# Learned estimates of DFT results for real and hypothetical materials (not calculations)

RaTi4O9 in P321; ML-r2SCAN; mean linear CTE at 300 K 7.7 ×10⁻⁶ K⁻¹
MoSe2 monolayer/Fe(110) interface; ML-r2SCAN+rVV10 with HSE06 band edges (remark: this method failed a lab check); electron injection barrier 0.79 eV
Tl2LaCl5 in Pnma, (101) surface; ML-r2SCAN+rVV10; IP 6.61 eV
Fe5ZrPt2 in R-3m; ML-r2SCAN; shear elastic modulus 63 GPa
SrCa2Al2ZnSn3S13 in P21/c, temperature: 300; ML-r2SCAN+rVV10; isotopically pure average lattice thermal conductivity at 300 K (r2SCAN, BTE) 0.64 W/mK
(110) Y2PuO5 surface in Pnma, from the bulk band edges; ML-HSE06; IP 5.76 eV
BaBr2·H2O in Pnma; ML-HSE06; predicted bandgap 5.71 eV
GdB6 on O-terminated diamond(110); ML-r2SCAN with HSE06 band edges (remark: this method failed a lab check; 4f levels left out); electron injection barrier 2.31 eV
RbBSe3 in P21/c, S on Se's site, in the growth that favours it most; ML-r2SCAN+rVV10 with HSE06 band edges (remark: further charges may be stable); midgap formation energy 0.06 eV
AgIn3Te5 in R3; ML-r2SCAN (remark: without LO-TO splitting); maximum zone-center phonon frequency (no LO-TO splitting) 180 cm⁻¹
(10-12) BaY2Ir2H12Te surface in P-3m1; ML-r2SCAN; IP 5.27 eV
Cr4FeCo2O9 in P4122; ML-r2SCAN+U; predicted bandgap 2.01 eV